Rough figures, taken from calculations and perturbed at random

* HfO2 (Pca21), Zr_Hf substitutional defect adjacent to La occupying one Hf site: approximate HSE06 (remark: the host may rearrange around La_Hf–Zr_Hf(+1)) transition level above valence band (+1/0) 0.64 eV